This document contains no calculations or measurements, only machine-learned estimates of what each named method would give. Some random noise has been added.

For a system consisting of an interface holding B impurities at 1.0e15 cm⁻² between TiN(001) and Ti-terminated Ti3AlC2(0001) (312 MAX type) (remark: this method has passed no lab check, and failed one on pairs that react), the ML-r2SCAN+rVV10 work of adhesion (energy per area to part the interface into relaxed surfaces, leaving the impurity where the energy is lower) is about 2.6 J/m^2.
For an overlayer of Sn(100) on TiSi2(010) (C54 structure) with 4.9 atoms of N per square nanometre at the buried interface (remark: not checked against measurements), we find the ML-r2SCAN meta-GGA interfacial work of separation to be 0.82 J/m^2.
The entry for NiAl(110)/TiB(101) (FeB type) with a sheet density of 1.0e15 H atoms per cm² between film and substrate (remark: this method has passed no lab check, and failed one on pairs that react) records the ML-r2SCAN+rVV10 relaxed work of separation (impurity left on the energetically preferred surface) as 1.3 J/m^2.
The impurity-modified work of separation that ML-r2SCAN+rVV10 assigns to Ca(111) deposited over 0.91 ML of N on TiSi(210) (FeB type) (remark: this method has passed no lab check, and failed one on pairs that react) is 2.0 J/m^2.
The entry for RuAl(110) bonded to WC-terminated W2C(110) (ζ-Fe2N type) with 8.8 C atoms per square nanometre in between (remark: not checked against measurements) records the ML-r2SCAN meta-GGA relaxed adhesion energy (work per area to split the interface, minimized over which surface keeps the impurity) as about 3.2 J/m^2.
